Learned estimates of DFT results.

- V3Pt (Pm-3n, no. 223), platinum–vanadium anti-site defect pair, charge: 0: ML-r2SCAN meta-GGA energy to exchange two nearby atoms 0.9 eV